Mg₂Fe₂Co₉Pd₂ (P3̄m1) by ML-DFT-r2SCAN => plasma frequency 5.27 eV
Cu2CdGeSe3S (Cm), interstitial H, in the growth that favours it most by ML-r2SCAN with HSE06 band edges (remark: further charges may be stable) => formation energy with Fermi level in mid gap 1.49 eV
Ca3NbO6 (P21/c) by ML-DFT-r2SCAN (remark: without LO-TO splitting) => highest zone-center phonon 732 cm⁻¹
P63/mmc Ta3AlC2(0001) on Pnma TiSi(001) by ML-r2SCAN+rVV10 (remark: this method failed a lab check) => work of separation 4.05 J/m²
CrSe2 (P-3m1), (0001) surface by ML-DFT-r2SCAN => work function 5.92 eV
KInCl3 (P-3), O on Cl's site by ML-r2SCAN+rVV10 with HSE06 band edges (remark: further charges may be stable) => transition level above valence band (0/-1) 1.89 eV
film of Sc₅Sn₃ on 3C-SiC(001) by ML-DFT-r2SCAN => interface energy 1.64 J/m²
LaPtGa₄ (Cmcm) by ML-DFT-r2SCAN => estimated band gap 0.00 eV
Ca₂Co₄Ga₃Ge (P4̄) by ML-DFT-r2SCAN => estimated band gap 0.00 eV
a-SiO₂/(P,Pa)Ox/a-HfO₂ (P:Pa = 75:25 in the interlayer) by ML-DFT-r2SCAN (remark: a learned potential made the glass; this method failed a lab check; the HfO2 is largely crystalline) => threshold shift -0.555 V
PaTaSi2O9 (P-421m) by ML-DFT-r2SCAN => shear modulus 70 GPa
amorphous 31.8Ga₂O₃·48.5SnO₂·19.7In₂O₃ by ML-r2SCAN+rVV10 (remark: a learned potential made the glass) => formation energy -1.86 eV/atom
Ca₂CrF₈ (P1̄), at a temperature of 300 K by ML-r2SCAN+U => isotopically pure lattice thermal conductivity 2.18 W/(m K)
Rh₃GeB (P4/mbm) by ML-DFT-r2SCAN => shear modulus 76 GPa
Cu₂HgGeS₄ (I4̄2m), indium substitutional on sulfur (InS) by ML-DD-RSH-CAM (remark: further charges may be stable) => transition level above valence band (0/-1) 1.48 eV
MgCa2WN4 (Pbca) by ML-DFT-HSE06 => electronic permittivity 4.65
CaGdMg₂(101) slab (P4/mmm) by ML-r2SCAN+rVV10 => work function 3.13 eV
Ti₂Ta₃W₂ (C2/m) by ML-DFT-r2SCAN => shear modulus 64 GPa
Rb4SBr2 (I41/amd) by ML-DFT-r2SCAN => electronic permittivity by r2SCAN 2.56
NaAc(SO₄)₂·H₂O (P3₂21) by ML-DFT-r2SCAN => hole mass 12.0 m_e
K₈Bi₃W₅O₂₄ (R3̄m) by ML-G0W0 with spin-orbit coupling => estimated band gap 1.64 eV
amorphous As37Ge10Se42Te11 by ML-DFT-HSE06 (remark: a learned potential made the glass) => estimated gap without tail states 1.96 eV
Nd₂PbTe (I4₁/amd) by ML-DFT-HSE06 (remark: 4f levels left out) => estimated band gap 0.00 eV
UNbLa2 (Pnma), (102) surface by ML-r2SCAN+rVV10 => surface energy 1.20 J/m²